LaMg12 (I4/mmm), neutral La vacancy (V_{La}), La-rich regime / ML-r2SCAN meta-GGA / formation energy: 3.26 eV